# Values estimated by a neural network for real and hypothetical materials

| Formula | Space group | Method | Interband ε2 at 5 eV |
|---|---|---|---|
| intermetallic Pt2RhY6 | C2/m, monoclinic | ML-r2SCAN+rVV10 | 7.52 |
| DyFeSi3 | P-3m1 | ML-r2SCAN | 12.3 |
| ReRuOsB6 (rhenium ruthenium osmium boride) | Pmn21, orthorhombic | ML-r2SCAN | 12.9 |
| intermetallic ZrPt4Au | F-43m, cubic | ML-r2SCAN | 7.64 |
| Sc8As3Te4S | R-3m, rhombohedral | ML-r2SCAN | 9.1 |
| intermetallic Hf3AuSn | P21/m, monoclinic | ML-r2SCAN | 9.7 |
| ZrMoAu | I4mm | ML-r2SCAN | 10.9 |
| Au2TiAl | Fm-3m | ML-r2SCAN | 9.9 |
| intermetallic SrMg3Ag9 | C2/m, monoclinic | ML-r2SCAN | 3.58 |
| La2Al4GaCoCu2 | P-4m2, tetragonal | ML-r2SCAN | 8.7 |
| intermetallic Ti2TaAl | P4/mmm, tetragonal | ML-r2SCAN | 9.4 |
| BaSrCa4Ru8Si8 | P4mm | ML-r2SCAN | 6.76 |
| intermetallic NdMgNi4Ag7 | F-43m, cubic | ML-r2SCAN | 4.64 |
| Nb3MnAl2N2 | P3m1 | ML-r2SCAN | 10.1 |
| Ti6C5O | P2/m, monoclinic | ML-r2SCAN | 10.9 |
| intermetallic AlMgPt6 | Amm2, orthorhombic | ML-r2SCAN | 5.98 |
| intermetallic Sr7CaSn16Pd8 | P4mm, tetragonal | ML-r2SCAN | 5.88 |
| ordered HgSe0.5S0.5 | P4/mmm, tetragonal | ML-r2SCAN+rVV10 | 8.00 |
| Ba2Th9ScAs8Se3 | P63/mmc, hexagonal | ML-r2SCAN | 9.1 |
| BaPt2Ge2 (barium platinum germanide) | I4/mmm, tetragonal | ML-r2SCAN | 6.61 |
| Rb3Zn2F9 (rubidium zinc fluoride) | P-3m1, trigonal | ML-r2SCAN | 0.380 |
| Hf6AgGa2 | P-62m | ML-r2SCAN | 8.14 |
| Lu3Mg3Ti5Pb6O4 | P-3m1, trigonal | ML-r2SCAN | 8.26 |
| intermetallic NbBiW4 | P4/mmm, tetragonal | ML-r2SCAN | 18.6 |